These calculated values have been blurred a little, so none is exact

| compound | symmetry | system | method | remark | result |
|---|---|---|---|---|---|
| monoclinic HfO2 | - | Lu_Hf-W_Hf pair | approximate HSE06 | - | E_C − ε(-1/-2) 0.15 eV |
| α-quartz SiO2 | - | O-site C with an adjacent O vacancy with charge 0, unpaired electrons: 2 | approximate r2SCAN | The r2SCAN search in the smaller supercell gave a path whose top lies 0.2 eV above this path's highest saddle in that same cell | long-range migration barrier (in all three dimensions) 4.41 eV |
| ZrO2 | - | mobile interstitial Pd in the +2 charge state, monoclinic | approximate HSE06 | - | migration energy (within the (1 0 0) plane) 3.37 eV |
| diamond cubic Si | Fd-3m | Si vacancy paired with an extra, interstitial H atom | approximate HSE06 | - | ε(+1/0) above the valence band maximum -0.07 eV |
| HfZrO4 | Pc | V_O vacancy beside an Y_Hf substitution, an ordered alloy | approximate HSE06 | - | E(0/-1) − E_VBM 3.85 eV |
| θ-Al2O3 | - | complex of the aluminum vacancy and a hydrogen atom at an interstitial site | approximate HSE06 | v_Al(-3) may not be converged | binding energy (positive if they attract) (v_Al(-3) + H_i(+1) → v_Al–H_i(-2)) 2.91 eV |
| alpha-GaN | - | Sc at a site normally held by Ga paired with Mn occupying one Ga site at nearest-neighbour distance | approximate HSE06 | - | depth of the +1/0 level below the CBM 2.25 eV |
| 4H-silicon carbide | - | pair made of a vanadium atom occupying a silicon lattice site and a fluorine interstitial defect | approximate HSE06 | - | E_b (vanadium_Si^0 + F_i^- ⇌ (vanadium_Si-F_i)^-, positive if bound) 1.59 eV |